Q: What does ML-hybrid DFT (HSE06) give for Rb2Sr2Sc6B2O15 (space group P-1)?
A: The n_max − n_min is 0.036.

Q: What does ML-hybrid DFT (HSE06) give for KHF2 (space group #166)?
A: The n_max − n_min is 0.032.